ML estimates (not calculations).

ML-HSE06 hybrid DFT predicts that Sc11ZrAl12N24 (Pm) has a formation energy of -1.61 eV per atom.